Surrogate-model predictions

ML-r2SCAN run on SiC (P63mc), interstitial Mg diffusion, 4H, charge +2 finished: migration barrier = 2.46 eV
ML-predicted HSE06 run on wurtzite AlN (P63mc), 1NN complex of Y substituting for Al with As on the N sublattice finished: binding energy of the complex formed via As_N(+3) + Y_Al(0) → As_N–Y_Al(+3) = 0.81 eV
surrogate HSE06 run on monoclinic ZrO2 (P21/c), substitutional Ga on the Zr sublattice paired with an extra, interstitial Zr atom finished: binding energy with pair and constituents neutral = 5.14 eV
surrogate HSE06 run on In2O3 (Ia-3), interstitial Ge [+2], bixbyite finished: kinetic barrier to long-range diffusion = 1.38 eV
estimated r2SCAN run on β-Ga2O3, Cd substituting Ga and migrating via a Ga vacancy in charge state -4 finished: migration barrier = 1.99 eV
ML-HSE06 run on zinc-blende GaAs, 1NN complex of the P_Ga substitutional defect with Hf substituting for Ga finished: fixed-charge binding energy for Hf_Ga(+1) + P_Ga(0) → Hf_Ga–P_Ga(+1) = 0.34 eV
ML-HSE06 run on HfSiO4 (I41/amd), Be on the Hf sublattice directly beside Sn at a site normally held by Si finished: association energy for Be_Hf(-2) + Sn_Si(0) → Be_Hf–Sn_Si(-2) = 0.73 eV
ML-estimated HSE06 run on rhombohedral LaAlO3, Fe on La's site next to O on La's site finished: energy released by the reaction Fe_La(0) + O_La(+1) → Fe_La–O_La(+1) = 0.59 eV